# Predictions of a model fitted to DFT (not first-principles results)

Task: estimate the ML-r2SCAN meta-GGA result for the (1 1 2) tetragonal InSr₄Ba₃ surface (P4/mmm).
Answer: electron work function 2.52 eV

Task: estimate the ML-PBE0 result for NaHfTeAuO6 (P4/mbm).
Answer: static dielectric constant ε0 21.3

Task: estimate the ML-r²SCAN+rVV10 result for glassy LaMgOxNy (La:Mg = 54:46, O:N = 61:39) (remark: a learned potential made the glass).
Answer: density ρ 5.17 g/cm^3

Q: What does ML-r²SCAN+rVV10 give for MgCl₂ (0001) [P3̄m1]/AlN (112̄0) [P6₃mc] (remark: this method failed a lab check)?
A: The W_sep is 0.27 J/m^2.